Estimated by a model fitted to DFT

TaSi₂(0001)/LaSeF(0001) | surrogate r²SCAN+rVV10 (remark: this method failed a lab check: work of separation) | work of separation W_sep 1.32 J m⁻²
R-3m RbDyS2(0001) on I41/a HfGeO4(001) | surrogate r²SCAN+rVV10 | work of separation W_sep 0.28 J m⁻²
V₅Si₃(100)/Bi₂MgO₆(100) | surrogate r²SCAN+rVV10 (remark: this method failed a lab check: work of separation) | work of separation W_sep 5.7 J m⁻²
Fm-3m ScSb(100) on F-43m GaSb(110) | surrogate r²SCAN+rVV10 (remark: this method failed a lab check: work of separation) | work of separation W_sep 0.72 J m⁻²
TiGa₃(112)/tetragonal YSi₂(001) | surrogate r²SCAN+rVV10 | work of separation W_sep 2.06 J m⁻²
CuGaO₂(011̄2)/NdOBr(001) | surrogate r²SCAN+rVV10 | work of separation W_sep 0.38 J m⁻²
NiTe₂(0001)/PdSb₂(100) | surrogate r²SCAN+rVV10 | work of separation W_sep 0.67 J m⁻²
Zr₅Te₄(110)/BaF₂(111) | surrogate r²SCAN+rVV10 (remark: this method failed a lab check: work of separation) | work of separation W_sep 0.65 J m⁻²
InNbO₄(010)/Sr₃SiO(100) | surrogate r²SCAN+rVV10 | work of separation W_sep 1.44 J m⁻²
Ce(001)/Ca-terminated CaSnO₃(010) (orthorhombic perovskite structure) | surrogate r²SCAN+rVV10 (remark: this method failed a lab check: a work of adhesion's change between two substrates) | work of separation W_sep 1.65 J m⁻²
Ta₂N(112̄1̄)/CaMg₂Bi₂(101̄1) | surrogate r²SCAN+rVV10 (remark: this method failed a lab check: work of separation) | work of separation W_sep 1.35 J m⁻²
LaMg₃(111)/MnIr(101) | surrogate r²SCAN+rVV10 | work of separation W_sep 2.95 J m⁻²
Mo(100)/ZrPtGe(101) | surrogate r²SCAN+rVV10 | work of separation W_sep 4.18 J m⁻²
TiO(001)/Ta(111) | surrogate r²SCAN+rVV10 | work of separation W_sep 3.21 J m⁻²
Sr₃P₂O₈(011̄2)/TmNiSb(110) | surrogate r²SCAN+rVV10 | work of separation W_sep 0.97 J m⁻²
PdTe(101̄1)/Mo₃B₂(100) | surrogate r²SCAN+rVV10 | work of separation W_sep 2.87 J m⁻²